# Estimates from a network trained on simulations for materials that may not exist

Ag2CaSiTe4 (I-42m) by ML-r²SCAN and r²SCAN+rVV10 → electronic dielectric constant 7.7
ordered Na0.6Li0.4VNiO4 (P1) by ML-HSE06 → electronic dielectric constant 3.8
GdAu3O6 (C2/m) by ML-r²SCAN and HSE06 → electronic dielectric constant 5.5
C12H10I3N2Sb (P-1) by ML-r²SCAN → r2SCAN high-frequency relative permittivity 4.1
Mg3ZnS4 (P-43m) by ML-r²SCAN → r2SCAN high-frequency relative permittivity 4.1
SrNi2S3 (P41212) by ML-r²SCAN and r²SCAN+rVV10 → electronic dielectric constant 8.0
GdFe2O4Br (P4/mmm) by ML-r²SCAN and HSE06 → electronic dielectric constant 4.9
BaTi3O7 (Pnma) by ML-HSE06 → electronic dielectric constant 3.9